# ML estimates for materials that may not exist (not simulated directly)

Crystal & Case & Functional & Dissolution energy from the elemental solute [eV] \\
\hline
body-centered cubic Au & dilute S impurity & ML-r2SCAN & 1.39 \\